Source of all values: a machine-learned model estimating the named method's output, not calculations or measurements. Some random noise has been added.

For a complex of Te occupying one As site and an extra Al atom between lattice sites at nearest-neighbour separation in zinc-blende BAs, the defect binding energy (pair and separate parts all uncharged, positive means bound) expected from surrogate HSE06 is 0.3 eV.
Surrogate HSE06 | the Sc_i defect as a nearest neighbour of the Cu_Hf substitutional defect in polar orthorhombic HfO2 | pairing energy (isolated neutral defects minus neutral pair, positive if bound) | about 8.2 eV
This section concerns Cu(001)/TiO2-ended BaTiO3(001) (cubic perovskite structure) with B at 0.38 monolayer coverage between film and substrate (remark: not checked against measurements), whose film-substrate work of separation (including relaxation, with the impurity remaining on the surface where it is more stable) in surrogate r2SCAN is about 1.75 J/m².
The pair binding strength (energy by which the neutral pair lies below its separate neutral constituents) for Nb on the Si sublattice and substitutional Y on the Ge site in adjacent positions in the SiGe lattice, according to surrogate HSE06, is 3.38 eV.
Based on surrogate HSE06, the pair binding energy for an interstitial Pd atom and In on the Ge sublattice in adjacent positions in the Ge (Fd-3m) lattice (remark: all defects neutral) is estimated at 1.14 eV.
Based on surrogate HSE06, the pairwise binding energy for an extra Mo atom between lattice sites and a single Cl interstitial on neighbouring sites in ZrSiO4 (remark: all defects neutral) is estimated at about 5.3 eV.
In the case of Al(111) in contact with B-ended HfB2(0001) (aluminium diboride structure) across an interface containing 0.89 ML of Al (remark: this method has passed no lab check, and failed one on pairs that react), the relaxed work of separation (cost per unit area of detaching the film, with the impurity on the more favourable face) from surrogate r2SCAN+rVV10 is 2.5 J/m2.
What does surrogate HSE06 give for the binding energy of Pd occupying one Ge site directly beside Na substituting for Si in SiGe, ordered as zinc blende (the real alloy is random) (remark: all defects neutral)? 1.8 eV.
The value we adopt for the surrogate HSE06 binding energy (neutral pair relative to its separate neutral parts, positive if bound) of a single H atom replacing N immediately neighbouring a single Ti interstitial in cubic BN is 5.7 eV.
This section concerns a complex of an interstitial Fe atom and interstitial H at nearest-neighbour separation in silicon, whose defect-pair binding energy (all species neutral, positive for attraction) in surrogate HSE06 is about 1.6 eV.
Checked the surrogate HSE06 binding energy (separated minus paired, all defects neutral) for a pair of adjacent defects in Si comprising Cl at a site normally held by Si and Mn substituting for Si and got 1.7 eV.
For Se on the Si sublattice at the boundary between Si(001) and a film of V3B2 (remark: an idealized interface), the energy of segregation (dopant at the optimal interface site minus dopant in the semiconductor) expected from surrogate r2SCAN is about -2.16 eV.
